Estimates for ideal, clean interfaces

compound & functional & remark & work of interfacial separation [J/m^2] \\
\hline
Cmc21 Cs2Se3(010) on Fm-3m NaCl(110) & ML-r²SCAN+rVV10 & - & 0.3 \\
AlInP2(001) [P-4m2] [zincblende (100)] on a CaMg2Sb2(0001) [P-3m1] substrate & ML-r²SCAN+rVV10 & - & 1.1 \\
BaMoO3(110) [Pm-3m] on a magnesium aluminate (110) [Fd-3m] substrate & ML-r²SCAN+rVV10 & this method failed a lab check: work of separation & 2.7 \\
CaIn2P2(0001) [P63/mmc] on a gallium nitride (10-10) [P63mc] substrate & ML-r²SCAN+rVV10 & - & 1.5 \\
nickel antimonide (10-10) [P63/mmc] on a titanium trialuminide (001) [I4/mmm] substrate & ML-r²SCAN+rVV10 & - & 2.3 \\
dysprosium dihydride (111) [Fm-3m] on a nickel carbide (11-23) [R-3c] substrate & ML-r²SCAN+rVV10 & - & 2.9 \\
P-3m1 Ag2F(10-10) on Pnma LaAsTe(001) & ML-r²SCAN+rVV10 & this method failed a lab check: work of separation & 1.7 \\
tantalum monoboride (010) [Cmcm] on a zirconium silicon selenide (001) [P4/nmm] substrate & ML-r²SCAN+rVV10 & - & 2.3 \\
R-3m Bi4Se3(0001) on Cmce Ga(001) & ML-r²SCAN+rVV10 & - & 0.7 \\
YNi2(100) [Fd-3m] on a Nb3Al2C(100) [P4132] substrate & ML-r²SCAN+rVV10 & - & 3.8 \\
I4/mmm VNi3(101) on I-42m Cu2HgGeS4(110) & ML-r²SCAN+rVV10 & this method failed a lab check: work of separation & 3.3 \\
VIr3(100) [Pm-3m] on a lutetium(10-10) [P63/mmc] substrate & ML-r²SCAN+rVV10 & - & 5.3 \\
LuMg(110) [Pm-3m] on an yttrium tetraboride (001) [P4/mbm] substrate & ML-r²SCAN+rVV10 & - & 4.4 \\
NbIr(100) [P4/mmm] on a calcium titanate (001) [Pnma] substrate & ML-r²SCAN+rVV10 & this method failed a lab check: work of separation & 2.7 \\
zinc indium telluride (100) [I-4] on a cuprous oxide (110) [Pn-3m] substrate & ML-r²SCAN+rVV10 & - & 0.7 \\
Ag3Sn(100) [Pmmn] on a molybdenum(100) [Im-3m] substrate & ML-r²SCAN+rVV10 & - & 3.2 \\